These calculated values have been blurred a little, so none is exact.

The short answer is that the approximate HSE06 binding energy Eb (neutral pair from neutral constituents, energy released on pairing) for the (Vac_O–Vac_O) defect complex in monoclinic HfO2 (#14) is about -0.24 eV.
Q: What is the approximate HSE06 binding energy Eb (neutral pair from neutral constituents, energy released on pairing) for the (Al_Zn–Mg_Zn) defect complex in ZnO? A: about -0.5 eV.
With the approximate HSE06 functional, the binding energy Eb (neutral pair from neutral constituents, energy released on pairing) for the (H_i–H_i) defect complex in Si works out to about 2.21 eV.
[approximate HSE06] The binding energy Eb (neutral pair from neutral constituents, energy released on pairing) for a vacancy of O next to interstitial H in rutile SnO2 (P42/mnm) (remark: the atom fills the vacancy) is 1.24 eV.
The approximate HSE06 binding energy Eb (neutral pair from neutral constituents, energy released on pairing) for the (Mg_In–Vac_P) defect complex in InP is 1.3 eV.
In the case of the (Al_Ge–Si_Ge) defect complex in Ge, the binding energy Eb (neutral pair from neutral constituents, energy released on pairing) from approximate HSE06 is about -0.04 eV.
The table lists the approximate HSE06 binding energy Eb (neutral pair from neutral constituents, energy released on pairing) for the (N_i–O_i) defect complex in 4H-SiC (#186) (remark: N_i–O_i can rearrange into a lower defect; N_i can rearrange into a lower defect) as 0.94 eV.
We consider the (Fe_Ga–Sc_Ga) defect complex in GaN, for which the approximate HSE06 binding energy Eb (neutral pair from neutral constituents, energy released on pairing) is about 0.06 eV.
Based on approximate HSE06, the binding energy Eb (neutral pair from neutral constituents, energy released on pairing) for the (Si_Hf–Ta_Hf) defect complex in HfZrO4 (#7, an ordered alloy) is estimated at about 0.3 eV.
The binding energy Eb (neutral pair from neutral constituents, energy released on pairing) that approximate HSE06 assigns to the (Si_Ga–N_i) defect complex in GaN is about 1.28 eV.
